| compound | symmetry | system | functional | remark | ionisation energy [eV] |
|---|---|---|---|---|---|
| CaY4ReTa2AlH24(11-20) slab | R3m, no. 160 | - | ML-r²SCAN | - | 3.94 |
| KBi5S8(0001) slab | P-3m1, no. 164 | - | ML-r²SCAN | - | 4.53 |
| CaZnGaSi5As2(10-11) slab | P-3m1, no. 164 | - | ML-r2SCAN+rVV10 | - | 4.28 |
| Tl2GeSe5(1 1 0) slab | I4/mcm, no. 140 | - | ML-r2SCAN+rVV10 | - | 4.64 |
| GdNaTi2O6(0 1 0) slab | Pmn2_1, no. 31 | - | ML-r²SCAN | - | 6.67 |
| NaCaTaReO6(10-10) slab | P6_3mc, no. 186 | - | ML-r²SCAN | - | 3.77 |
| Li2HgGeTe2S2(2 0 -1) slab | C2, no. 5 | - | ML-r2SCAN+rVV10 | - | 5.52 |
| HgCoS2(1 0 2) slab | I-42d, no. 122 | - | ML-r²SCAN | - | 5.70 |
| dibarium trisilicate (Ba2Si3O8) | P-3, no. 147 | (0001) facet | ML-r²SCAN | - | 4.31 |
| zinc phosphorus trisulfide (Zn2P2S6) | C2/m, no. 12 | (0 0 1) facet | ML-r²SCAN | - | 6.40 |
| KCa18YGe11(1 0 0) slab | P1, no. 1 | - | ML-r²SCAN | - | 2.39 |
| CrMoO6(1 0 2) slab | P2_1, no. 4 | - | ML-r2SCAN+U | - | 8.66 |
| calcium titanium oxide (CaTiO3) | Pm-3m, no. 221 | (2 1 1) facet | ML-r2SCAN+rVV10 | - | 6.64 |
| KCa2ICl4(0 0 1) slab | P-1, no. 2 | - | ML-r2SCAN+rVV10 | - | 7.07 |
| AsSeS(0 0 1) slab | C2/m, no. 12 | - | ML-r2SCAN+rVV10 | - | 5.07 |
| HgCd2Te2S(1 3 0) slab | Cmc2_1, no. 36 | - | ML-r2SCAN+rVV10 | - | 5.62 |
| AlTiO3F(0 1 0) slab | P2_1/c, no. 14 | - | ML-r²SCAN | - | 8.19 |
| Ba16TiSn7O32 | C2/m | (110) surface | ML-r²SCAN | - | 4.01 |
| In6Sn2O13(0001) slab | R-3, no. 148 | - | ML-r²SCAN | - | 7.15 |
| sodium antimonate (NaSbO3) | Pm-3m, no. 221 | (1 1 0) facet | ML-r²SCAN | - | 7.34 |
| neodymium mononitride (NdN) | Fm-3m, no. 225 | (1 0 0) facet | ML-r²SCAN | 4f levels left out | 3.10 |
| C29H28O4(1 0 2) slab | I-4, no. 82 | - | ML-r2SCAN+rVV10 | - | 5.45 |
| SbSeS(1 0 0) slab | P2_1, no. 4 | - | ML-r2SCAN+rVV10 | - | 5.40 |
| Tb2PoS2(0 1 1) slab | Immm, no. 71 | - | ML-r2SCAN+rVV10 | 4f levels left out | 5.64 |
| CsAu3O4(2 0 -1) slab | C2/m, no. 12 | - | ML-r²SCAN | - | 4.27 |
| LuHfVIn3N7(1 1 -1) slab | P1, no. 1 | - | ML-r²SCAN | - | 4.67 |
| Fe2W2O9 | R-3c | (11-26) surface | ML-r²SCAN | - | 7.35 |
| CaBiCrTiO6(0 1 0) slab | Pc, no. 7 | - | ML-r2SCAN+U | - | 5.51 |
| MnGa2SiN4(1 1 0) slab | Pmn2_1, no. 31 | - | ML-r²SCAN | - | 4.66 |
| KTa3O8(1 0 0) slab | P2_1/m, no. 11 | - | ML-r²SCAN | - | 5.67 |
| BaBiAlS4(2 0 -1) slab | P2_1/m, no. 11 | - | ML-r2SCAN+rVV10 | - | 5.30 |
| LaNdMoO6(1 0 -2) slab | P2_1/c, no. 14 | - | ML-r2SCAN+rVV10 | 4f levels left out | 6.52 |